These calculated values have been blurred a little, so none is exact.

We consider Sn substituting for Ge or Si at the Si0.75Ge0.25/Si(001) heterointerface (areal density 1.69 × 10¹⁴ cm⁻²) (remark: the alloy is an ordered stand-in), for which the approximate hybrid DFT (HSE06) site energy inside Si0.75Ge0.25 with respect to that inside Si is 0.09 eV.
Modelling Sb in place of As or P at the interface of In0.5Ga0.5P on GaAs(001) (1.56×10¹⁴ per cm²) with approximate DFT (r2SCAN), one finds that the ΔE for solute transfer (bulk GaAs → bulk In0.5Ga0.5P) is 0.23 eV.
The approximate hybrid DFT (HSE06) functional places the partitioning energy (bulk Ge minus bulk Si) for Sn incorporated on Ge or Si sites at the boundary between the Ge layer and the underlying Si(110) (areal density 1.59 × 10¹⁴ cm⁻²) at 0.04 eV.
For the ΔE for solute transfer (bulk In0.5Ga0.5As → bulk In0.5Al0.5As) of Cd in place of Al, Ga or In at the interface of In0.5Al0.5As on In0.5Ga0.5As(001) (1.44×10¹⁴ per cm²), approximate DFT (r2SCAN) yields about 0.09 eV.
We consider P in place of N at the interface of In0.25Ga0.75N on GaN(0001) (2.85×10¹⁴ per cm²), for which the approximate hybrid DFT (HSE06) ΔE for solute transfer (bulk GaN → bulk In0.25Ga0.75N) is about -0.17 eV.
With approximate DFT (r2SCAN), the site energy inside Si0.5Ge0.5 with respect to that inside Si for C substituting for Ge or Si at the Si0.5Ge0.5/Si(110) heterointerface (areal density 1.19 × 10¹⁴ cm⁻²) (remark: the alloy is an ordered stand-in) is 0.1 eV.
System: a substitutional Cd impurity (Al or Ga site) at the Al0.25Ga0.75N/GaN(0001) interface (areal density 2.85 × 10¹⁴ cm⁻²); functional: approximate hybrid DFT (HSE06); ΔE for solute transfer (bulk GaN → bulk Al0.25Ga0.75N): -0.1 eV.
When Se in place of As or P at the interface of In0.5Ga0.5P on GaAs(001) (1.56×10¹⁴ per cm²) is treated with approximate hybrid DFT (HSE06), the ΔE for solute transfer (bulk GaAs → bulk In0.5Ga0.5P) is -0.2 eV.
Turning to B incorporated on Ge or Si sites at the boundary between the Ge layer and the underlying Si(111) (areal density 1.95 × 10¹⁴ cm⁻²), the approximate hybrid DFT (HSE06) partitioning energy (bulk Ge minus bulk Si) amounts to -0.7 eV.
Property: site energy inside Si0.5Ge0.5 with respect to that inside Si; system: Se substituting for Ge or Si at the Si0.5Ge0.5/Si(110) heterointerface (areal density 1.19 × 10¹⁴ cm⁻²) (remark: the alloy is an ordered stand-in); approximate hybrid DFT (HSE06) value: about -0.1 eV.
Q: What is the approximate DFT (r2SCAN) site energy inside Si0.5Ge0.5 with respect to that inside Ge for Li in an interfacial interstitial site of the Si0.5Ge0.5/Ge(001) heterostructure (areal density 1.55 × 10¹⁴ cm⁻²) (remark: the alloy is an ordered stand-in)? A: -0.13 eV.
Approximate DFT (r2SCAN) site energy inside Si0.5Ge0.5 with respect to that inside Si for Na in an interfacial interstitial site of the Si0.5Ge0.5/Si(111) heterostructure (areal density 1.95 × 10¹⁴ cm⁻²) (remark: the alloy is an ordered stand-in): about -0.21 eV.
What does approximate DFT (r2SCAN) give for the site energy inside Si0.75Ge0.25 with respect to that inside Si of Mg substituting for Ge or Si at the Si0.75Ge0.25/Si(110) heterointerface (areal density 1.19 × 10¹⁴ cm⁻²) (remark: another sort of site lies lower; the alloy is an ordered stand-in)? -0.27 eV.
Next is interstitial bromine at the interface of silicon grown on (001)-oriented Si0.75Ge0.25 (areal density 1.66 × 10¹⁴ cm⁻²) (remark: the alloy is an ordered stand-in), where approximate DFT (r2SCAN) puts the energy of transfer from bulk Si0.75Ge0.25 to bulk silicon at about 0.08 eV.
For Na in an interfacial interstitial site of the Si0.5Ge0.5/Si(001) heterostructure (areal density 1.69 × 10¹⁴ cm⁻²) (remark: the alloy is an ordered stand-in), the approximate DFT (r2SCAN) site energy inside Si0.5Ge0.5 with respect to that inside Si is about -0.09 eV.
For the site energy inside GaAs with respect to that inside Ge of H in an interfacial interstitial site of the GaAs/Ge(001) heterostructure (areal density 1.55 × 10¹⁴ cm⁻²) (remark: another sort of site lies lower), approximate hybrid DFT (HSE06) yields about 0.32 eV.
System: B in place of Ge or Si at the interface of Si on Si0.75Ge0.25(001) (1.66×10¹⁴ per cm²) (remark: the alloy is an ordered stand-in); functional: approximate DFT (r2SCAN); energy of transfer from bulk Si0.75Ge0.25 to bulk silicon: 0.17 eV.
